{"compound": "VCrCdInI9", "space_group": "P-1", "method": "ML-HSE", "predicted band gap [eV]": 1.20}
{"compound": "BaNa2V5CoB3O20", "space_group": "P-3", "method": "ML-GW (G0W0@HSE06)", "predicted band gap [eV]": 4.26}
{"compound": "Cu3CdZn2GaGeO8", "space_group": "P2", "method": "ML-HSE", "predicted band gap [eV]": 1.73}
{"compound": "Mg14NiVO16", "space_group": "#123", "method": "ML-HSE", "predicted band gap [eV]": 2.87}
{"compound": "ordered Sr2PtHf0.5Ti0.5O6", "space_group": "#166", "method": "ML-HSE", "predicted band gap [eV]": 3.13}
{"compound": "Ca3Hf3WN8", "space_group": "R-3m", "method": "ML-HSE", "predicted band gap [eV]": 1.30}
{"compound": "Sn2RuTe2", "space_group": "#4", "method": "ML-HSE", "predicted band gap [eV]": 0.80}
{"compound": "K3TbF6", "space_group": "#14", "method": "ML-HSE", "remark": "4f levels left out", "predicted band gap [eV]": 8.78}
{"compound": "Mg4GaTe5", "space_group": "I4", "method": "ML-HSE", "predicted band gap [eV]": 0.00}
{"compound": "Cr2(TeO3)3", "space_group": "#14", "method": "ML-HSE", "predicted band gap [eV]": 3.95}
{"compound": "RbYSnS4", "space_group": "#19", "method": "ML-HSE", "predicted band gap [eV]": 3.24}
{"compound": "NaDyO2", "space_group": "#227", "method": "ML-HSE", "remark": "4f levels left out", "predicted band gap [eV]": 5.81}
{"compound": "Sr2CdTeO6", "space_group": "R-3", "method": "ML-HSE", "predicted band gap [eV]": 3.43}
{"compound": "K2NaP", "space_group": "#194", "method": "ML-HSE", "predicted band gap [eV]": 1.05}
{"compound": "BaSnN2", "space_group": "R3", "method": "ML-HSE", "predicted band gap [eV]": 2.42}
{"compound": "ZnTl2S2", "space_group": "P63/mmc", "method": "ML-HSE", "predicted band gap [eV]": 1.23}
{"compound": "P10H24Cl4CuO4S2", "space_group": "#2", "method": "ML-HSE", "predicted band gap [eV]": 2.76}
{"compound": "Ti6VInMoO15", "space_group": "#4", "method": "ML-HSE", "predicted band gap [eV]": 1.26}
{"compound": "Ba3Rh4As4", "space_group": "C2/m", "method": "ML-HSE", "predicted band gap [eV]": 0.00}
{"compound": "CuInSnTe4", "space_group": "#74", "method": "ML-HSE", "predicted band gap [eV]": 0.00}
{"compound": "Ca9O2Se7", "space_group": "#39", "method": "ML-GW (G0W0@r2SCAN)", "predicted band gap [eV]": 4.12}
{"compound": "Pt6GaO8", "space_group": "#225", "method": "ML-HSE", "predicted band gap [eV]": 0.00}
{"compound": "meridianiite-type MgCrO4·11H2O", "method": "ML-HSE", "predicted band gap [eV]": 4.78}
{"compound": "CuSeOF4", "space_group": "#9", "method": "ML-HSEsol", "predicted band gap [eV]": 4.42}
{"compound": "Cr7Ag8Ge7Pt2S32", "space_group": "#17", "method": "ML-HSE", "predicted band gap [eV]": 1.43}
{"compound": "OsAsP", "space_group": "#10", "method": "an ML model of an optimally tuned hybrid with spin-orbit coupling", "predicted band gap [eV]": 0.93}
{"compound": "TlAl3(BO3)4", "space_group": "#155", "method": "ML-HSE", "predicted band gap [eV]": 3.27}
{"compound": "LiTlCa2Mg4Cr2O8(PO4)4", "space_group": "#146", "method": "ML-HSE", "predicted band gap [eV]": 3.78}
{"compound": "Rb4ZnCd2F11", "space_group": "#43", "method": "ML-HSE", "predicted band gap [eV]": 0.00}
{"compound": "BaNi3CoO8", "space_group": "#166", "method": "ML-HSE", "predicted band gap [eV]": 1.67}
{"compound": "KBa5GePO2", "space_group": "Pmc21", "method": "ML-HSE", "predicted band gap [eV]": 0.62}
{"compound": "C8H9AgOS", "space_group": "P-1", "method": "ML-HSE", "predicted band gap [eV]": 3.75}